- LaAsAlP (P4/nmm, No. 129): ML-r²SCAN interband part of Im ε(ω) at a photon energy of 0.5 eV 2.13
- Mn3V2SiNi3S12 (Imma, No. 74): ML-r2SCAN+rVV10 interband part of Im ε(ω) at a photon energy of 0.5 eV 15.3
- La3Cu4Ge4 (R-3m): ML-r²SCAN interband part of Im ε(ω) at a photon energy of 0.5 eV 39.0
- Bi6Co3Mg2P4 (P6/mmm, No. 191): ML-r2SCAN+rVV10 interband part of Im ε(ω) at a photon energy of 0.5 eV 27.7
- Al4Mo (I4/m, No. 87): ML-r²SCAN interband part of Im ε(ω) at a photon energy of 0.5 eV 26.1
- Bi3Ni2CuBa (P6_3mc, No. 186): ML-r2SCAN+rVV10 interband part of Im ε(ω) at a photon energy of 0.5 eV 65
- RuW2Sn3 (P4mm, No. 99): ML-r²SCAN interband part of Im ε(ω) at a photon energy of 0.5 eV 32.9
- Mg3Rh5W2 (P4/mbm): ML-r²SCAN interband part of Im ε(ω) at a photon energy of 0.5 eV 68
- MnPtSi2 (Cmcm): ML-r²SCAN interband part of Im ε(ω) at a photon energy of 0.5 eV 28.3
- MgRu6Si5 (Immm): ML-r²SCAN interband part of Im ε(ω) at a photon energy of 0.5 eV 24.5
- PdCuHf4 (P4/mmm, No. 123): ML-r²SCAN interband part of Im ε(ω) at a photon energy of 0.5 eV 53
- ScY4LaP6 (Pmmn, No. 59): ML-r²SCAN interband part of Im ε(ω) at a photon energy of 0.5 eV 2.19
- Sn10Ag5S6F6 (Pm, No. 6): ML-r²SCAN interband part of Im ε(ω) at a photon energy of 0.5 eV 5.3
- Zn2Sr6Ba (C2/m, No. 12): ML-r²SCAN interband part of Im ε(ω) at a photon energy of 0.5 eV 66
- MnTi2C3 (Pnma, No. 62): ML-r²SCAN interband part of Im ε(ω) at a photon energy of 0.5 eV 45.0
- Ba2Ca5 (R-3m, No. 166): ML-r²SCAN interband part of Im ε(ω) at a photon energy of 0.5 eV 69